Crystal  Symmetry  Functional  Remark  Estimated lowest direct bandgap [eV]
C₉H₁₀Mg₃O₉Sm  P1̄, No. 2  ML-r2SCAN+rVV10  4f levels left out  4.39
potassium zirconium silver chloride KZrAgCl₇  Pnna, No. 52  ML-HSE06  -  1.57
Nd2Lu6Si10H6O29  C2  ML-HSE06  4f levels left out  6.27
rubidium bismuth selenide RbBiSe₂  P1, No. 1  ML-HSE06  -  2.00
Be₂Sn₂AsP₃  Pc, No. 7  ML-r2SCAN  -  1.22
C₈H₁₁BF₄N₆O₂  P1̄, No. 2  ML-r2SCAN+rVV10  -  3.53
C₂H₇CeO₈Cr  P1̄, No. 2  ML-r2SCAN+rVV10  -  0.78
potassium rubidium oxide KRbO₂  C2/c, No. 15  ML-r2SCAN+rVV10  -  2.58
CuRe(BO₃)₂  I2₁2₁2₁, No. 24  ML-r2SCAN  -  0.67
Ge₂SbAs  Pca2₁, No. 29  ML-HSE06+D3  -  0.95
LiFeSeTe  Pna2₁, No. 33  ML-r2SCAN+rVV10  -  1.08
potassium lutetium double tungstate  P3̄m1, No. 164  ML-r2SCAN  -  5.17